Output of a DFT surrogate for materials that may not exist

We ran ML-r²SCAN on TaWNi2B2 (Pmn21) and found that its modulus of rigidity is 182 GPa.
We ran ML-r2SCAN+rVV10 on the Ba5Ta4O15(0001) (P-3m1)/Si(110) (Fd-3m) interface (remark: this method failed a lab check) and found that its work of separation W_sep is 0.34 J m⁻².
When Pd2PtGa (P4/mmm) is calculated with ML-r²SCAN, the plasma energy ħω_p is 5.12 eV.
We ran ML-r2SCAN with HSE06 band edges on the Pt3Te4–β-Ga2O3(-201) interface (remark: this method failed a lab check) and found that its electron barrier height is 1.48 eV.